# A fitted model's guesses for possibly hypothetical materials

With ML-r²SCAN, we obtain for the neutral oxygen vacancy in LiZr2O2N (P-3m1) (O-rich conditions) an E_form of 5.9 eV.

With ML-r²SCAN+rVV10 with HSE06 band edges, we obtain for boron oxide (01−11) with an iron (110) overlayer an n-SBH of 3.3 eV.

Calculations on Sr3FeMoO7 (I4mm) with ML-r²SCAN+U and PBEsol+U yield an optical permittivity ε_opt of 5.7.

Calculations on Ag(111) on MgGa2O4(001) (spinel structure) with ML-r²SCAN+rVV10 with HSE06 band edges yield an n-SBH of 1.5 eV.

With ML-DD-RSH-CAM, we obtain for a vanadium substitutional on tin in Cu2ZnSnS4 (I-4) (remark: further charges may be stable) an acceptor ionization energy (0/-) of 0.5 eV.

With ML-r²SCAN+U+rVV10, we obtain for MnMoFO6 (P21212) a formation energy from the elements of -1.7 eV atom⁻¹.

Calculations on Li4HgP2 (Cc) with ML-r²SCAN+rVV10 yield a predicted bandgap of 1.2 eV.

Calculations on SrBr2(211) surface (Pbca) with ML-r²SCAN yield an ionization potential of 6.9 eV.

With ML-r²SCAN, we obtain for a film of crystalline AlHf on a-HfO2, with 2 O/nm² at the interface (remark: a learned potential made the glass) an unrelaxed Wad of 3.3 J m⁻².

With ML-r²SCAN+rVV10, we obtain for Ge34Se32Te25Sb9 glass (remark: a learned potential made the glass) a Young's modulus of 23 GPa.

With ML-r²SCAN+rVV10, we obtain for ZnO-Bi2O3-BaO glass (molar ratio 42.2:20.5:37.3) (remark: a learned potential made the glass) an energy of formation from the elements of -1.9 eV atom⁻¹.

With ML-r²SCAN, we obtain for Re3B on Si(001), with segregated Sr an energy per unit interface area of 1.2 J m⁻².

Calculations on amorphous Si44B35Ca21 oxynitride with 58% N with ML-r²SCAN (remark: a learned potential made the glass) yield a static relative permittivity of 8.

Calculations on amorphous Ge32As12S41Se15 with an ML model of a learned potential yield a volumetric mass density of 3.5 g cm⁻³.

With ML-r²SCAN+rVV10, we obtain for C4H7AgN2O3 (C2221) an average electron effective mass of 3 m_0.

Calculations on LaYO3/SrSnO3 on SrZrO3(001) with an ML model of a dielectric-dependent hybrid with spin–orbit coupling (remark: this method failed a lab check) yield a valence band offset of the first layer with respect to the second layer of 0.5 eV.

Calculations on BaSr2RhLaO2F (P4/nmm) with ML-r²SCAN+rVV10 yield a formation energy from the elements of -2.5 eV atom⁻¹.

Calculations on Li2Zr6Bi3La6O6(001) surface (C2/m) with ML-r²SCAN yield a surface energy per unit area of 0.6 J m⁻².

Calculations on HfAs2 (R3m) with ML-HSE yield a predicted bandgap of 0.0 eV.

Calculations on Rb2NiCdF6 (P-1) with ML-r²SCAN yield a bulk modulus K of 65 GPa.

With ML-r²SCAN with hybrid band edges, we obtain for a film of a-Ti0.8La0.2O1.9 on silicon (remark: a learned potential made the glass; this method failed a lab check) a conduction band offset of the insulator with respect to the semiconductor of 0.4 eV.

Calculations on a lithium substitutional on barium in BaTe (Fm-3m) (defect formation energy minimized over growth conditions) with ML-r²SCAN+rVV10 with HSE06 band edges (remark: further charges may be stable) yield a midgap formation energy of 0.7 eV.

Calculations on germanium (110) covered by titanium diboride with ML-r²SCAN yield an energy per unit interface area of 2.1 J m⁻².

Calculations on silver (111) [Fm-3m] deposited on boron nitride (111)B [F-43m], fit 2 with ML-r²SCAN+rVV10 (remark: this method failed a lab check) yield a work per unit area to separate the interface into two free surfaces of 1.3 J m⁻².

With ML-r²SCAN, we obtain for Cs2NiPu3O12 (C2/m) an average electron effective mass of 4 m_0.

With ML-r²SCAN+rVV10 with HSE06 band edges, we obtain for Pd(111) on Si3N4(0001) (β-silicon nitride structure) an n-SBH of 4.2 eV.

Calculations on Ti4NbGe3(110) surface (I4/mcm) with ML-r²SCAN yield an electron work function of 4.5 eV.

With ML-r²SCAN, we obtain for AlGeSe3(14-50) surface (R-3) a surface energy per unit area of 0.3 J m⁻².

Calculations on double-layer Na2Ge(OH)6 with ML-r²SCAN+rVV10 (remark: this method failed a lab check) yield an energy per unit area required to separate the layers of 0.45 J m⁻².

Calculations on Ni3Cu(114) surface (I4/mmm) with ML-r²SCAN yield an electron work function of 4.8 eV.

With ML-r²SCAN+U, we obtain for AgVO(AsO4) (P-1) a predicted bandgap of 1.0 eV.

With ML-GGA-PBEsol, we obtain for the (100) surface of RaGd4Zn2Ir2O15 (P21) a surface energy per unit area of 1.0 J m⁻².